Q: What does ML-r2SCAN+U, with HSE06's ε∞ give for Sr6Ca2ZrVO12 in #14?
A: The static k value is 22.8.

Q: What does ML-r2SCAN give for MgRuPdSn in #216?
A: The plasma frequency ω_p is 4.82 eV.

Task: estimate the ML-r2SCAN result for NbWS4 in #187.
Answer: ΔE_f -1.04 eV/atom

Task: estimate the ML-r2SCAN result for the (112) surface plane of antimony(III) oxide fluoride in #115.
Answer: ionization energy 6.13 eV

Task: estimate the ML-r2SCAN result for BaRuZn2In in #123.
Answer: plasma frequency ω_p 3.76 eV

Task: estimate the ML-r2SCAN+rVV10 result for the (110) surface plane of Cu2TiO5 in #58.
Answer: surface energy σ 0.65 J/m2

Q: What does ML-r2SCAN give for Er3LuW4N12 in #44?
A: The effective mass of electrons is 1.01 m_e.

Q: What does ML-HSE06 give for PbTm2Sn2S8 in #15 (remark: 4f levels left out)?
A: The predicted energy gap is 2.38 eV.

Q: What does ML-r2SCAN+rVV10 give for the Co(111) (Fm-3m)/InGaO3(10-10) (P63/mmc) interface, lattice match 2 (remark: this method failed a lab check)?
A: The work of separation is 1.62 J/m2.

Q: What does ML-r2SCAN+rVV10 give for Sr(111) on IrO2(100) (rutile structure) (remark: this method failed a lab check)?
A: The work of separation is 3.99 J/m2.

Task: estimate the ML-r2SCAN+rVV10 result for VO2(NO3) in #9.
Answer: ΔE_f -1.33 eV/atom

Task: estimate the ML-r2SCAN+rVV10 result for the PrPt2(111) (Fd-3m)/InTaO4(010) (P2/c) interface (remark: this method failed a lab check).
Answer: work of separation 2.49 J/m2

Task: estimate the ML-r2SCAN result for Hf2GaCu2Pd in #123.
Answer: predicted energy gap 0.00 eV

Task: estimate the ML-r2SCAN+rVV10 result for VS2/ML ZrS3.
Answer: work per unit area to rigidly separate the interface 0.29 J/m2

Q: What does ML-r2SCAN and r2SCAN+rVV10 give for As16Se21S3 in P-1?
A: The ion-clamped dielectric constant is 11.2.

Q: What does ML-r2SCAN+rVV10 with HSE06 band edges give for Fm-3m SrF2(110) on Pnnm RuP2(101)?
A: The valence band offset of SrF2 with respect to RuP2 is -4.60 eV.